Estimates from a network trained on simulations for known or invented materials (not calculations)

With ML-r²SCAN, we obtain for Si0.43La0.39Sc0.18OxNy glass (N/(N+O) = 0.3) (remark: a learned potential made the glass) an estimated bandgap with tail states of 3.14 eV.
Calculations on P63/mmc WSe2(0001) on Pm-3m PbTiO3(110) with ML-r2SCAN+rVV10 with HSE06 band edges yield a hole barrier from WSe2 into PbTiO3 of 1.18 eV.
Calculations on NaCa7(O2)8 (space group P1) with ML-r²SCAN yield an enthalpy of formation of -1.96 eV per atom.
With ML-r²SCAN, we obtain for LaPd3 on GaAs(001) a specific interfacial energy of 0.04 J/m^2.
Calculations on the (001) facet of CaLa5Se6 (space group C2/m) with ML-r2SCAN+rVV10 yield an E_vac − EF of 2.76 eV.
Calculations on the (10-11) facet of Sr3Al2SnO9 (space group P-3m1) with ML-r²SCAN yield a surface energy per unit area of 1.10 J/m^2.
With ML-r2SCAN+rVV10, we obtain for La2O3-HfO2-TiO2 glass (23.4 mol% HfO2 and 20.3 mol% TiO2, balance La2O3) (remark: a learned potential made the glass) a density ρ of 6.48 g/cm^3.
With ML-HSE06, we obtain for CuMgSi2O6 (space group P21/c) a clamped-ion dielectric permittivity ε(∞) of 2.92.
With an ML model of the study of adsorption in HSE06 (starting from r2SCAN+rVV10's structures), we obtain for the (010) facet of RbGdCdTe3 (space group Cmcm) a CO adsorption energy (HSE06) of -0.13 eV.
Calculations on the (14-50) surface of Fr2LiTaO4 (space group R-3) with ML-r²SCAN yield a surface energy per unit area of 0.27 J/m^2.
Calculations on Pnma Sr2Ge(001) on P21/c TaON(100) with ML-r2SCAN+rVV10 with HSE06 band edges yield a hole barrier from Sr2Ge into TaON of 2.66 eV.
Calculations on the Nb6C5/CdSe(0001) contact with ML-r²SCAN yield a specific interfacial energy of 0.61 J/m^2.
Calculations on LiMn(CrO4)(OH) (space group P21/c) with ML-r2SCAN+U and HSE06 yield an ε(0) of 11.7.
With an ML model of a dielectric-dependent hybrid + spin-orbit coupling, we obtain for the β-Ga1.75In0.25O3/β-AlGa0.5In0.5O3 heterojunction on β-Al0.5Ga1.5O3(010) (remark: this method failed a lab check) a hole barrier from β-In0.25Ga1.75O3 into β-AlIn0.5Ga0.5O3 of 0.00 eV.
With ML-r²SCAN, we obtain for La2Fe2O3P2 (space group I4/mmm) an enthalpy of formation of -2.11 eV per atom.
With ML-r²SCAN, we obtain for Si0.85Sc0.1Ta0.05OxNy glass (N/(N+O) = 0.18) (remark: a learned potential made the glass) an estimated bandgap with tail states of 3.28 eV.
Calculations on a Vac_O^0 center in ZrO(NO2)2 (space group Imm2) (O-rich) with ML-r2SCAN+rVV10 yield a ΔEf of 1.54 eV.
Calculations on a stack of two Nb2PdSe6 monolayers with ML-r2SCAN+rVV10 (remark: this method failed a lab check) yield an energy per unit area required to separate the layers of 0.355 J/m^2.
With ML-r²SCAN, we obtain for the (010) facet of Mg2CdTe3 (space group Cmc21) an E_vac − E_VBM of 6.02 eV.
With ML-r2SCAN with hybrid band edges, we obtain for amorphous Ti0.9Lu0.1O1.95 on GaN (remark: a learned potential made the glass; this method failed a lab check) a conduction band offset (CBO, Ti0.9Lu0.1O1.95 relative to GaN) of 0.64 eV.
With ML-r²SCAN, we obtain for LiMgZr4N6 (space group Pmmm) an intrinsic resistivity at 300 K of 39.2 μΩ-cm.
With ML-r2SCAN+rVV10, we obtain for HfMo2O8 (space group R-3m) a B0 of 41.0 GPa.
Calculations on Sc3ZrC2N2 (space group P4/mmm) with ML-r²SCAN yield a bare plasma frequency ωpl of 4.23 eV.
Calculations on Rb2K3IrO6 (space group C2/m) with ML-r²SCAN yield a rigidity modulus of 21.5 GPa.